Properties predicted by machine learning

With ML-r2SCAN meta-GGA, we obtain for the cubic Ba1 Ca1 O6 Ti2 (111) surface [Fm-3m] an E_surf of 1.23 J m⁻².

Calculations on the junction between PbHfO3 and KTaO3, strained to K0.5Ag0.5TaO3 (001) with an ML model of a dielectric-dependent hybrid + spin-orbit coupling (remark: this method failed a lab check) yield a ΔEc (KTaO3 relative to PbHfO3) of -0.21 eV.